# Neural-network predictions for known or invented materials (not first-principles results)

According to ML-HSE06, CrNi2S4 (space group P-1) has an estimated bandgap of 0.0 eV.

According to ML-HSE06, RaGeTiCoO6 (space group R3m) has an estimated bandgap of 3.5 eV.

According to ML-HSE06, C10H22O4SeSn2 (space group P21/c) has an estimated bandgap of 5.3 eV.

At the ML-HSE06+D3 level, Si2S2F4 (space group Pbca) shows an estimated bandgap of 5.7 eV.

According to ML-HSE06, CdLiFrSe2 (space group I-4m2) has an estimated bandgap of 2.5 eV.

At the ML-HSE06 level, ZrLa2S5 (space group Pnma) shows an estimated bandgap of 1.9 eV.

According to ML-HSE06, Si2GeH6Pd (space group P2) has an estimated bandgap of 2.0 eV.

At the ML-HSE06 level, Ti8Sr5Pb3O24 (space group P4/mmm) shows an estimated bandgap of 2.8 eV.